Machine-learning estimates, not calculations

* Pt2Ge(11-21) (P-62m)/ScAlN2(100) (Pmc21) [wurtzite (11-20)] interface: estimated r2SCAN+rVV10 (remark: this method failed a lab check: work of separation) work of separation 2.1 J/m²
* SrNiF6(11-20) (R-3m)/NaNO3(11-20) (R-3c) interface: estimated r2SCAN+rVV10 work of separation 0.75 J/m²
* ZrMo2(110) (Fd-3m)/LaTaO4(100) (P21/c) interface: estimated r2SCAN+rVV10 (remark: this method failed a lab check: work of separation) work of separation 2 J/m²
* Fm-3m GeTe(110) on F-43m ZnS(110): estimated r2SCAN+rVV10 work of separation 0.3 J/m²
* Fm-3m TaC(100) on Fm-3m GeTe(100): estimated r2SCAN+rVV10 (remark: this method failed a lab check: work of separation) work of separation 0.85 J/m²
* In(101)–PdSi(011) interface: estimated r2SCAN+rVV10 (remark: this method has passed no lab check, and failed one on pairs that react) work of separation 1.64 J/m²
* Fe3C(010) (Pnma)/NiAl(110) (Pm-3m) interface: estimated r2SCAN+rVV10 work of separation 3.55 J/m²
* LaMg(110) (Pm-3m)/Li2S(110) (Fm-3m) interface: estimated r2SCAN+rVV10 (remark: this method failed a lab check: work of separation) work of separation 1 J/m²
* ZrSiSe(001) (P4/nmm)/InSe(0001) (R3m) interface: estimated r2SCAN+rVV10 (remark: this method failed a lab check: work of separation) work of separation 0.25 J/m²
* BaNbO3(111) (Pm-3m)/LaOF(100) (P4/nmm) interface: estimated r2SCAN+rVV10 (remark: this method failed a lab check: work of separation) work of separation 1.09 J/m²
* Fm-3m HfB12(111) on Pm-3m TmMg(100): estimated r2SCAN+rVV10 work of separation 4.56 J/m²
* LaSn3(100) (Pm-3m)/BaSnF6(10-10) (R-3) interface: estimated r2SCAN+rVV10 (remark: this method failed a lab check: work of separation) work of separation 1.59 J/m²
* DyH2(111) (Fm-3m)/PrMg2(110) (Fd-3m) interface: estimated r2SCAN+rVV10 work of separation 1.42 J/m²
* CdCl2(0001) (R-3m)/MnF2(110) (P42/mnm) interface: estimated r2SCAN+rVV10 work of separation 0.23 J/m²
* B13C2(0001) (R-3m)/SrMg(100) (Pm-3m) interface: estimated r2SCAN+rVV10 work of separation 2.94 J/m²
* CsAu(110) (Pm-3m)/ZrSiO4(100) (I41/amd) interface: estimated r2SCAN+rVV10 work of separation 0.69 J/m²
* TaIr3(100) (Pm-3m)/RbN3(001) (I4/mcm) interface: estimated r2SCAN+rVV10 (remark: this method failed a lab check: work of separation) work of separation 1.55 J/m²
* SnTe(111) (Fm-3m)/RbLuS2(10-14) (R-3m) interface: estimated r2SCAN+rVV10 work of separation 0.42 J/m²
* Cmcm ZrSi2(021) on R-3m RbTbSe2(0001): estimated r2SCAN+rVV10 (remark: this method failed a lab check: work of separation) work of separation 0.37 J/m²
* NbGa3(001) (I4/mmm)/Re(0001) (P63/mmc) interface: estimated r2SCAN+rVV10 work of separation 4.08 J/m²
* Bi2Ru2O7(100) (Fd-3m)/Nb3B4(001) (Immm) interface: estimated r2SCAN+rVV10 work of separation 3.97 J/m²
* MoC(11-20) (P-6m2)/FeAl3Si2(100) (Pbcn) interface: estimated r2SCAN+rVV10 work of separation 3.59 J/m²
* Tl(0001)–N-ended Ta2N(0001) interface: estimated r2SCAN+rVV10 (remark: this method has passed no lab check, and failed one on pairs that react) work of separation 0.95 J/m²
* R-3m NaHoS2(10-14) on Fm-3m Rb2Se(110): estimated r2SCAN+rVV10 work of separation 0.48 J/m²